Estimated by a model fitted to DFT

formula & symmetry & case & theory & remark & result \\
\hline
α-Al2O3 & R-3c & tin-zirconium pair (Sn_Al–Zr_Al) & surrogate HSE06 hybrid DFT & shallow levels aren't counted & trap level Et − Ev (-/0) 6.63 eV \\
hexagonal GaN & - & fluorine-tantalum pair (F_N–Ta_Ga) & surrogate HSE06 hybrid DFT & shallow levels aren't counted & trap level Et − Ev (+/2+) 2.43 eV \\
HfZrO4 & Pc & phosphorus-oxygen pair (P_Hf–O_i), compositionally ordered alloy & surrogate HSE06 hybrid DFT & shallow levels aren't counted & trap level Et − Ev (-/+) 2.05 eV \\
monoclinic ZrO2 & P2_1/c & indium-lanthanum pair (In_Zr–La_Zr) & ML-estimated HSE06 hybrid DFT & shallow levels aren't counted & trap level Et − Ev (0/+) 0.41 eV \\